Task: estimate the ML-r2SCAN meta-GGA result for tetragonal AlMnCu2 [I4/mmm].
Answer: phonon free energy Fph(50 K) 35.2 meV/atom

Q: What does ML-r2SCAN meta-GGA give for monoclinic BaSr2B2O6 [P2_1]?
A: The phonon free energy Fph(50 K) is 81.1 meV/atom.

Task: estimate the ML-r²SCAN+rVV10 result for K7Tb7ZnTe16 [P21].
Answer: phonon free energy Fph(50 K) 16.5 meV/atom

Task: estimate the ML-r²SCAN+U result for rhombohedral CuPbF6 [R-3].
Answer: phonon free energy Fph(50 K) 45.5 meV/atom

Task: estimate the ML-r2SCAN meta-GGA result for Sr2GdSbO6 [P21/c].
Answer: phonon free energy Fph(50 K) 56.1 meV/atom

Q: What does ML-r2SCAN meta-GGA give for ZrMnO [F-43m]?
A: The phonon free energy Fph(50 K) is 47.0 meV/atom.

Q: What does ML-r²SCAN+rVV10 give for Ag2LuInSe4 [I-4]?
A: The phonon free energy Fph(50 K) is 19.3 meV/atom.

Q: What does ML-r²SCAN+U give for orthorhombic CrAg2F5 [Immm]?
A: The phonon free energy Fph(50 K) is 43.9 meV/atom.

Task: estimate the ML-r2SCAN meta-GGA result for NaTiCu3O5 [Cm].
Answer: phonon free energy Fph(50 K) 59.0 meV/atom

Q: What does ML-r2SCAN meta-GGA give for K3Fe2GaO6 [P21]?
A: The phonon free energy Fph(50 K) is 55.0 meV/atom.

Task: estimate the ML-r2SCAN meta-GGA result for NbPd4Al5 [Cm].
Answer: phonon free energy Fph(50 K) 37.5 meV/atom

Q: What does ML-r²SCAN+U give for monoclinic CaCoO5P [C2/c]?
A: The phonon free energy Fph(50 K) is 82.3 meV/atom.

Q: What does ML-r2SCAN meta-GGA give for monoclinic GaRb10Cs7Si7O24 [Cm]?
A: The phonon free energy Fph(50 K) is 59.2 meV/atom.

Task: estimate the ML-r2SCAN meta-GGA result for tetragonal Ni2Cs3F7 [I4/mmm].
Answer: phonon free energy Fph(50 K) 36.6 meV/atom

Q: What does ML-r2SCAN meta-GGA give for orthorhombic Sc4As3Rh [Cmmm]?
A: The phonon free energy Fph(50 K) is 32.6 meV/atom.

Q: What does ML-r2SCAN meta-GGA give for KOsF6 [R-3]?
A: The phonon free energy Fph(50 K) is 51.1 meV/atom.